Estimated by a model fitted to DFT

4H-SiC [P63mc], Sb on C's site next to Sc on Si's site by ML-HSE06 -> pairing energy for (Sb_C-Sc_Si)••• formed from Sb_C•• + Sc_Si× + h⁺ (positive means attraction) 1.27 eV
A-type lanthanum oxide, As–H defect pair (As_La–H_i) by ML-estimated HSE06 -> pairing energy for (As_La-H_i)′ formed from As_La× + H_i′ (positive means attraction) 0.98 eV
α-Al2O3 [R-3c], P on Al's site next to interstitial Cl by ML-estimated HSE06 -> pairing energy for (P_Al-Cl_i)′′′ formed from P_Al′′ + Cl_i′ (positive means attraction) 0.77 eV
α-quartz SiO2 [P3221], Zn on Si's site next to interstitial Na by estimated HSE06 -> pairing energy for (Zn_Si-Na_i)× formed from Zn_Si′ + Na_i• (positive means attraction) 1.64 eV
ferroelectric orthorhombic hafnium oxide, B–Ta defect pair (B_Hf–Ta_Hf) by estimated HSE06 -> pairing energy for neutral defects (positive means attraction) 4.06 eV
sphalerite (zinc sulfide), Sn–W defect pair (Sn_Zn–W_Zn) by estimated HSE06 -> pairing energy for (Sn_Zn-W_Zn)′′ formed from Sn_Zn× + W_Zn′′ (positive means attraction) 0.45 eV
baddeleyite (zirconia), Be–In defect pair (Be_Zr–In_Zr) by ML-estimated HSE06 -> pairing energy for Fermi level at the host's own trapped hole's level (positive means attraction) 0.92 eV
zircon-type hafnium silicate, Sn–Zn defect pair (Sn_Si–Zn_Si) by ML-predicted HSE06 -> pairing energy for (Sn_Si-Zn_Si)• formed from Sn_Si× + Zn_Si• (positive means attraction) 0.21 eV
rutile tin dioxide [P4_2/mnm, no. 136], Ba–Mg defect pair (Ba_Sn–Mg_Sn) by ML-predicted HSE06 -> pairing energy for (Ba_Sn-Mg_Sn)′′′ formed from Ba_Sn′ + Mg_Sn′′ (positive means attraction) 0.13 eV
2H-tungsten diselenide [P6_3/mmc, no. 194], Ca–P defect pair (Ca_W–P_Se) by ML-estimated HSE06 -> pairing energy for (Ca_W-P_Se)′′′ formed from Ca_W′′ + P_Se′ (positive means attraction) -0.81 eV
zinc-blende GaAs [F-43m], S on As's site next to interstitial As by ML-predicted HSE06 -> pairing energy for neutral defects (positive means attraction) 1.43 eV
w-aluminum nitride, Na–Ni defect pair (Na_Al–Ni_i) by estimated HSE06 -> pairing energy for (Na_Al-Ni_i)′ formed from Na_Al′′ + Ni_i• (positive means attraction) 1.79 eV